Estimates from a network trained on simulations (not simulated directly).

Formula	Space group	Theory	Electrical resistivity at 300 K [micro-ohm cm]
Ti₉Pd₃CN₂	Pm3̄m	ML-DFT-r2SCAN	71
Co₃Se	Cmcm	ML-DFT-r2SCAN	34.3
Pt₂InSb	Pmn2₁	ML-DFT-r2SCAN	18.0
LaPd3B2	P6/mmm	ML-DFT-r2SCAN	48